To the reader: each result here is what a machine-learned model estimates the named functional would give, not a calculation or measurement. Some random noise has been added.

For the neutral-state binding energy of Se occupying one P site paired with a single Nb interstitial at nearest-neighbour distance in zinc-blende GaP, ML-HSE06 yields about -0.08 eV.
ML-HSE06 | a complex of a vacancy on the Hf sublattice and the Ba_Zr substitutional defect at nearest-neighbour separation in Hf0.5Zr0.5O2 in hafnia's polar orthorhombic form, with Hf and Zr in alternate (001) planes | binding energy (drop in energy from two distant neutral defects to one neutral pair) | about 1.0 eV
Going by ML-HSE06, the neutral complex binding energy for wurtzite ZnO with the Cr-on-Zn substitution sitting right next to the Ni_i defect should be 0.87 eV.
If you need the pair binding energy for monolayer MoTe2 with one Zr atom in place of a host Te atom sitting right next to Sc occupying one Te site (remark: all defects neutral), ML-HSE06 gives 0.58 eV.
The ML-HSE06 data give the pair binding energy for Fe at a site normally held by Hf with F substituting for O as its nearest neighbour in HfO2 (Pca21) (remark: all defects neutral) as 5.5 eV.
With the ML-HSE06 functional, the complex binding energy (sum of the two neutral formation energies minus that of the neutral pair) for the nearest-neighbour pair of Si on the W sublattice and an added H atom on top of the layer in monolayer WSe2 works out to 2.0 eV.
For the first-neighbour pair formed by the Sb-on-N substitution and a single Co interstitial in bulk hexagonal BN, the neutral-pair binding energy at the ML-HSE06 level of theory is 1.32 eV.
For reference, the ML-HSE06 pairwise binding energy for the nearest-neighbour configuration of As on the N sublattice and substitutional Br on the N site in GaN (P63mc) (remark: all defects neutral) is about 0.5 eV.
ML-HSE06 puts the pair binding energy (energy of the isolated neutral defects minus that of the neutral pair) for a complex of the As-on-Ga substitution and substitutional S on the P site at nearest-neighbour separation in zinc-blende GaP at 0.93 eV.
According to ML-HSE06, the binding energy (cost of moving the two defects far apart, all species neutral) for the O monovacancy and an extra B atom between lattice sites on neighbouring sites in Cu2O equals about 0.78 eV.
Modelling C substituting for N in the first coordination shell of Br at a site normally held by N in BN (F-43m) (remark: all defects neutral) with ML-HSE06, one finds that the pair binding energy is 5.50 eV.
What does ML-HSE06 give for the binding energy (drop in energy from two distant neutral defects to one neutral pair) of the nearest-neighbour pair of Ba occupying one W site and one Se atom in place of a host S atom in monolayer WS2? 0.23 eV.
According to ML-HSE06, the association energy (energy released on pairing, with all species neutral) for the centre in zinc-blende CdTe resulting from the capture of the C interstitial by the Cd monovacancy equals 2.0 eV.
Evaluating the pair stabilization energy (energy saved by combining two neutral defects into a neutral complex) for a defect pair in AlN (P63mc) with Bi occupying one Al site next to an extra Li atom between lattice sites with ML-HSE06 gives 0.6 eV.
